Neural-network predictions for real and hypothetical materials (not first-principles results):

Calculations on a (001) slab of orthorhombic TlRbSO4 [Cmcm] with ML-r2SCAN+rVV10 yield an E<sub>surf</sub> of 0.29 J/m^2.
With ML-r2SCAN+rVV10, we obtain for a (210)-oriented tetragonal Pt<sub>3</sub>Si<sub>2</sub> surface [P4/mbm] an E<sub>surf</sub> of 1.41 J/m^2.